compound & symmetry & functional & result \\
\hline
tetragonal SrS$_{2}$ (strontium disulfide) & I4$_{1}$/a, #88 & ML-r2SCAN, quasi-harmonic to first order & mean linear thermal expansion at 300 K by r2SCAN 15.7 10⁻⁶/K \\
hexagonal Ti$_{2}$SnC (titanium tin carbide) & P6$_{3}$/mmc, #194 & ML-r²SCAN & mean linear thermal expansion at 300 K 8.1 ppm/K \\
BaCu3Si & P4/nmm & ML-r²SCAN & mean linear thermal expansion at 300 K 17.5 ppm/K \\
orthorhombic TmCuAs$_{2}$ & Pmn2$_{1}$, #31 & ML-r2SCAN, quasi-harmonic to first order & mean linear thermal expansion at 300 K by r2SCAN 13.6 10⁻⁶/K \\
Zr2Te & P63/mmc & ML-r2SCAN, quasi-harmonic to first order & mean linear thermal expansion at 300 K by r2SCAN 8.4 10⁻⁶/K \\
monoclinic Co$_{2}$NiSnTe$_{2}$O$_{12}$ & Cc, #9 & ML-r2SCAN, quasi-harmonic to first order & mean linear thermal expansion at 300 K by r2SCAN 6.1 10⁻⁶/K \\
monoclinic GdB$_{2}$N$_{16}$ & Cm, #8 & ML-r2SCAN, quasi-harmonic to first order & mean linear thermal expansion at 300 K by r2SCAN 22.2 10⁻⁶/K \\
cubic Ta$_{3}$Zn & Pm-3n, #223 & ML-r²SCAN & mean linear thermal expansion at 300 K 7.3 ppm/K \\
tetragonal Sm$_{5}$Fe$_{2}$Al & I4/mcm, #140 & ML-r2SCAN, quasi-harmonic to first order & mean linear thermal expansion at 300 K by r2SCAN 13.1 10⁻⁶/K \\
HgGeSb2 & I-42d & ML-r²SCAN & mean linear thermal expansion at 300 K 7.7 ppm/K \\
orthorhombic LaAsTe$_{3}$ & Pna2$_{1}$, #33 & ML-r²SCAN & mean linear thermal expansion at 300 K 14.8 ppm/K \\
orthorhombic SiTe$_{2}$ (silicon ditelluride) & Pbam, #55 & ML-r2SCAN, quasi-harmonic to first order & mean linear thermal expansion at 300 K by r2SCAN 17.5 10⁻⁶/K \\
CaRuNiSi2 & I-4m2 & ML-r2SCAN, quasi-harmonic to first order & mean linear thermal expansion at 300 K by r2SCAN 9.2 10⁻⁶/K \\
tetragonal MgMnS$_{2}$ & P-4m2, #115 & ML-r2SCAN+rVV10 & mean linear thermal expansion at 300 K 4.1 ppm/K \\
Ca2InSbN & P4/mmm & ML-r2SCAN, quasi-harmonic to first order & mean linear thermal expansion at 300 K by r2SCAN 15.9 10⁻⁶/K \\
monoclinic Sr$_{6}$Pr$_{2}$Ga$_{4}$O$_{15}$ & C2, #5 & ML-r2SCAN, quasi-harmonic to first order & mean linear thermal expansion at 300 K by r2SCAN 11.1 10⁻⁶/K \\
orthorhombic MoPd$_{4}$Ag & Pmmm, #47 & ML-r2SCAN, quasi-harmonic to first order & mean linear thermal expansion at 300 K by r2SCAN 12.1 10⁻⁶/K \\
hexagonal Pr$_{4}$MgGa$_{6}$Al$_{6}$ & P-62m, #189 & ML-r2SCAN, quasi-harmonic to first order & mean linear thermal expansion at 300 K by r2SCAN 14.5 10⁻⁶/K \\
ZrMoSc & Pnma & ML-r²SCAN & mean linear thermal expansion at 300 K 7.5 ppm/K \\
MgZr6Cd2C3 & P63/mmc & ML-r²SCAN & mean linear thermal expansion at 300 K 8.1 ppm/K \\
tetragonal CuMg$_{2}$InS$_{4}$ & I-42m, #121 & ML-r2SCAN+rVV10, quasi-harmonic to first order & mean linear thermal expansion at 300 K by r2SCAN 6.5 10⁻⁶/K \\
Li8TaNb7O24 & R3 & ML-r²SCAN & mean linear thermal expansion at 300 K 12.1 ppm/K \\
orthorhombic MoGa & Pmma, #51 & ML-r2SCAN, quasi-harmonic to first order & mean linear thermal expansion at 300 K by r2SCAN 9.4 10⁻⁶/K \\
monoclinic Ni$_{3}$PtCu$_{4}$ & P2$_{1}$/m, #11 & ML-r²SCAN & mean linear thermal expansion at 300 K 12.6 ppm/K \\